| Compound | Space group | System | Functional | Result |
|---|---|---|---|---|
| C₄Li₆Ba₂S₄ | P-1 | - | ML-r2SCAN+rVV10 | m*_DOS,h 2.8 mₑ |
| Ag₄PbMg₂TiS₈ | P-4 | point defect V_Ag (q = 0) | ML-r2SCAN+rVV10 | change in total supercell magnetisation on introducing a vacancy 0.00 Bohr magnetons |